| Crystal | Symmetry | Functional | Remark | Result |
|---|---|---|---|---|
| monoclinic MgS6Ti3 | P21/m, no. 11 | ML-HSE06 | - | predicted band gap 0.64 eV |
| NaSbO3/SrTixGe1−xO3 (x = 0.75) interface grown on SrTiO3(001) | - | an ML model of a dielectric-dependent hybrid + spin-orbit coupling | this method failed a lab check | valence band offset E_v(NaSbO3) − E_v(SrTi0.75Ge0.25O3) -1.04 eV |
| TaMnFe2O6 | R3 | ML-r²SCAN | without LO-TO splitting | highest optical phonon frequency at Γ 719 1/cm |
| amorphous Si50La36Al14 oxide | - | ML-r²SCAN | a learned potential made the glass | static relative permittivity ε_r 11.4 |